Within ML-r2SCAN+rVV10, C4H14F5N2Sc (#72) is found to have an electron band mass of 10.8 mₑ. Fr2NbBr2Cl4 (#12) was studied in ML-r2SCAN+rVV10, where its electron band mass equals 4.2 mₑ.